RuZn7 in Fm-3m
functional: ML-r²SCAN
formation energy per atom: -0.1 eV per atom

Th4Sc2LiNaS12 in Cm, monoclinic, neutral S vacancy (VS), S-rich
functional: ML-r²SCAN
formation energy E_f: 4.1 eV